Estimates, from a fitted model

Table. ML-estimated bandgap [electron volts].
Cu2NiGeSe4: 1.12
Ti0.83Pt0.17O2: 2.36
Hf0.54Ti1.46O4: 3.33
FeAs4 [C2/c]: 0.14
La2TiGa2Mo2O14: 3.27
Ca0.6Ba0.4Sr2Sb2: 1.34
RbB5.3865S0.2835: 2.39
K2SeN2O5: 3.71
Cs2SnBr3Cl3: 3.52
Na0.99Li0.01BS2: 3.36
MnFSe3: 1.61
Cu16Ge2S14W: 1.46
Y0.94In0.06O1.4H0.2: 4.83
Na2Se0.3S0.7: 2.31
SnCH5Cl3N2: 3.42
Ca2Ni0.44Zn0.56TeO6: 3.91
CeBNbO6: 3.18
ZnCd6SiP6: 1.35
Ho4GaBiS9: 2.01
Zr1.86CuS3.4Se0.6: 1.18
KGeCuSe3: 1.52
Ba0.94Mn0.06S: 3.16
Hg3As4P2O18: 3.52
SiGe6: 0.85
ordered In0.5Ga0.5Br3: 3.51
Pr4VClO8: 2.85
CsLaSe2: 3.20
K1.9Na0.1Bi8S13: 1.09
LaH3O7CSe: 5.47
Cl3OSb [P4_2/mnm]: 3.02
La0.8Sc1.2O3: 5.86
N2TeO4: 3.05